{"formula": "Y3Ge5 on β-Ga2O3(-201)", "xc": "ML-r2SCAN with HSE06 band edges", "remark": "this method failed a lab check", "φBn [eV]": -0.2}
{"formula": "HfSn on AlGaN2(10-10)", "xc": "ML-r2SCAN with HSE06 band edges", "remark": "this method failed a lab check", "φBn [eV]": 1.3}
{"formula": "MoNi4 on AlAs(110)", "xc": "ML-r2SCAN with HSE06 band edges", "remark": "this method failed a lab check", "φBn [eV]": 0.8}
{"formula": "ZrC/H-terminated diamond (001) Schottky junction", "xc": "ML-r2SCAN with HSE06 band edges", "remark": "this method failed a lab check", "φBn [eV]": 4.4}
{"formula": "Pd3P/GaAs (110) Schottky junction", "xc": "ML-r2SCAN with HSE06 band edges", "remark": "this method failed a lab check", "φBn [eV]": 0.7}
{"formula": "VAu2/3C-SiC (001) Schottky junction", "xc": "ML-r2SCAN with HSE06 band edges", "remark": "this method failed a lab check", "φBn [eV]": 0.4}
{"formula": "Ta5As4/SiGe (110) Schottky junction", "xc": "ML-r2SCAN with HSE06 band edges", "remark": "this method failed a lab check", "φBn [eV]": 0.7}
{"formula": "VPd2/Si (110) Schottky junction", "xc": "ML-r2SCAN with HSE06 band edges", "remark": "this method failed a lab check", "φBn [eV]": 0.6}
{"formula": "ZrNi3 on CdSe(0001)", "xc": "ML-r2SCAN with HSE06 band edges", "remark": "this method failed a lab check", "φBn [eV]": -0.4}
{"formula": "Ni2In/diamond (110) Schottky junction", "xc": "ML-r2SCAN with HSE06 band edges", "remark": "this method failed a lab check", "φBn [eV]": 4.1}
{"formula": "YB12/CdS (0001) Schottky junction", "xc": "ML-r2SCAN with HSE06 band edges", "remark": "this method failed a lab check", "φBn [eV]": -0.1}
{"formula": "Ti2Pd3/InP (001) Schottky junction", "xc": "ML-r2SCAN with HSE06 band edges", "remark": "this method failed a lab check", "φBn [eV]": 0.4}
{"formula": "ZrZn/diamond (110) Schottky junction", "xc": "ML-r2SCAN with HSE06 band edges", "remark": "this method failed a lab check", "φBn [eV]": 4.4}
{"formula": "LaB6 on α-Ga2O3(0001)", "xc": "ML-r2SCAN with HSE06 band edges", "remark": "this method failed a lab check", "φBn [eV]": 0.3}
{"formula": "Ni3Sn4/AlSb (110) Schottky junction", "xc": "ML-r2SCAN with HSE06 band edges", "remark": "this method failed a lab check", "φBn [eV]": 1.0}
{"formula": "WIr/O-terminated diamond (110) Schottky junction", "xc": "ML-r2SCAN with HSE06 band edges", "remark": "this method failed a lab check", "φBn [eV]": 3.6}
{"formula": "ErGa3/GaAs (110) Schottky junction", "xc": "ML-r2SCAN with HSE06 band edges", "remark": "this method failed a lab check; 4f levels left out", "φBn [eV]": 0.6}
{"formula": "BaSi6/Si (110) Schottky junction, with segregated Zn", "xc": "ML-r2SCAN with HSE06 band edges", "remark": "this method failed a lab check", "φBn [eV]": 0.6}
{"formula": "NbPd3/ZnSe (110) Schottky junction", "xc": "ML-r2SCAN with HSE06 band edges", "remark": "this method failed a lab check", "φBn [eV]": 0.9}
{"formula": "LaSi/AlN (10-10) Schottky junction", "xc": "ML-r2SCAN with HSE06 band edges", "remark": "this method failed a lab check", "φBn [eV]": 2.4}
{"formula": "VPt/CdZnTe2 (001) Schottky junction", "xc": "ML-r2SCAN with HSE06 band edges", "remark": "this method failed a lab check", "φBn [eV]": 0.9}
{"formula": "TaB2/SiGe (001) Schottky junction", "xc": "ML-r2SCAN with HSE06 band edges", "remark": "this method failed a lab check", "φBn [eV]": 0.7}
{"formula": "TiPdGe on GaAs(001)", "xc": "ML-r2SCAN with HSE06 band edges", "remark": "this method failed a lab check", "φBn [eV]": 0.6}
{"formula": "Ta2Co on GaN(0001)", "xc": "ML-r2SCAN with HSE06 band edges", "remark": "this method failed a lab check", "φBn [eV]": 0.5}